Values estimated by a neural network for known or invented materials

With ML-r2SCAN, we obtain for AgV4O10 [P1, #1] a modulus of elasticity in shear of 30 GPa.
With ML-r2SCAN, we obtain for a-SiO2 with a Zr3Cu overlayer (remark: a learned potential made the glass) an unrelaxed work of separation of 2.7 J/m2.
Calculations on the AlAs(001)–YPt2 interface with ML-r2SCAN with HSE06 band edges (remark: this method failed a lab check) yield a Schottky barrier Φ_n of 0.6 eV.
Calculations on chalcopyrite CaGeN2(001) on top of cubic LiBr(100) with ML-r2SCAN+rVV10 (remark: this method failed a lab check) yield an ideal work of separation of 0.8 J/m2.
Calculations on LiAgAu6 [P4/mmm, #123] with ML-r2SCAN yield an ω_p of 7.4 eV.
With ML-HSE06, we obtain for CsBrCl6 [C2/m, #12] a predicted band gap of 3.2 eV.
With ML-r2SCAN, we obtain for Sr3BiO6 [R-3, #148] a formation energy from the elements of -2.2 eV per atom.
With ML-r2SCAN, quasi-harmonic to first order, we obtain for Sc3Bi [P42/n, #86] a r2SCAN-calculated average linear thermal expansivity at T = 300 K of 13 ppm/°C.